compound	space group	case	method	remark	result
Au	P6₃/mmc	(101̄2) surface plane	ML-DFT (r2SCAN)	-	WF 5.09 eV
ZnPd₆Mg	P4/mmm	-	ML-PBEsol+SOC	-	bulk resistivity at room temperature 17.1 μΩ cm
In₂Ag₄ZrMg₅	P4/mmm	-	ML-DFT-PBEsol	-	modulus of rigidity 28.7 GPa
Li24Nb7WO28	P1	-	ML-DFT-PBEsol	-	modulus of rigidity 66 GPa
Hf₈O₃N	C2/m	-	ML-DFT (r2SCAN)	-	modulus of rigidity 112 GPa
LaTa₃O₉	Cc	-	ML-DFT (r2SCAN)	-	optical permittivity ε_opt 5.04
Li3Nb3TeO12	R3	Al on Li's site	ML-r2SCAN with HSE06 band edges	further charges may be stable	(0/-) defect level above the top of the valence band 3.89 eV
Hf₆IrGaCa₂	P2₁/c	-	ML-DFT (r2SCAN)	-	formation energy per atom -0.27 eV/atom
MnLiO₂	P2₁/c	at 300 K	ML-DFT (r2SCAN)	-	κL (isotopically pure) 7.3 W/(m·K)
Nb₂SrO₆	C2/m	-	ML-hybrid DFT (HSE06)	-	estimated energy gap 5.30 eV
Mn₂AgS₄	R32	-	ML-DFT (LDA)	-	formation energy per atom -0.50 eV/atom
BiNiMg₄	P3̄1m	-	ML-DFT (r2SCAN)	-	estimated energy gap 0.00 eV
Tl (0001)–corundum-type Al₂O₃ (0001) interface	-	-	ML-r2SCAN+rVV10 with HSE06 band edges	-	n-type SBH 4.79 eV
glassy Sn₀.₇₄Ga₀.₁₉Zr₀.₀₇O₁.₉₀₅	-	-	ML-DFT (r2SCAN)	a learned potential made the glass	εs 14.6
Mg₂AgTlSe₄	Cm	neutral V(Se), Se-rich	ML-DFT (r2SCAN)	-	formation energy E_f 1.26 eV
Co₂MoNb₃	Fmm2	-	ML-DFT (r2SCAN)	-	formation energy per atom -0.05 eV/atom
FeCuSr₂O₃S	P4/nmm	(001) surface plane, from the bulk band edges	ML-DFT (r2SCAN)	-	ionisation energy 3.67 eV
Co₃ScB₂	P6/mmm	-	ML-DFT (r2SCAN)	-	estimated energy gap 0.00 eV
CuBa₃Sb₂O₉	Cc	-	ML-r2SCAN+U and HSE06	-	optical permittivity ε_opt 4.03
Sn₂Cd₇Sr₄GeSe₁₄	P4̄m2	V(Se), in the growth that favours it most	ML-r2SCAN+rVV10 with HSE06 band edges	further charges may be stable	E_form (EF at midgap) 1.53 eV
Sn₂RhY₂	C2/m	-	ML-PBEsol+SOC	-	bulk resistivity at room temperature 59 μΩ cm
Pd₈Ga₃V₂₀Nb₃	P4/mmm	(001) surface plane	ML-DFT (r2SCAN)	-	OH adsorption energy (r2SCAN) -0.46 eV
TaYO₄	I4₁/a	Taᵢ	ML-hybrid DFT (HSE06)	further charges may be stable	(0/-) defect level above the top of the valence band 5.05 eV
InSc	Pm3̄m	(110) surface plane	ML-DFT-PBEsol	-	WF 3.90 eV
Sc₃As₄IrS₁₂	P2₁/m	-	ML-DFT (r2SCAN)	-	estimated energy gap 1.07 eV
RuSr₂TlO₆	C2/m	-	ML-DFT (r2SCAN)	-	r2SCAN high-frequency relative permittivity 6.84
body-centered tetragonal In	-	magnesium dissolved at low concentration	ML-DFT (r2SCAN)	-	heat of solution with respect to the pure elemental solute -0.02 eV
Ga₄ZnSe₅	P4₃2₁2	(100) surface plane	ML-DFT (r2SCAN)	-	surface formation energy 0.35 J m-2
glassy In₀.₄₇Sn₀.₂₇Zn₀.₁₃Ga₀.₁₃O₁.₅₇	-	-	ML-r2SCAN+rVV10	a learned potential made the glass	formation energy per atom -1.78 eV/atom
TcReW₂	Fm3̄m	-	ML-DFT (r2SCAN)	-	formation energy per atom 0.09 eV/atom
glassy Si₀.₉Ti₀.₀₅Mg₀.₀₅OxNy (N/(N+O) = 0.33)	-	-	ML-DFT (r2SCAN)	a learned potential made the glass	formation energy per atom -2.22 eV/atom
amorphous Ni70P14Ti8Si8 oxide	-	-	ML-r2SCAN+rVV10	a learned potential made the glass	formation energy per atom -2.10 eV/atom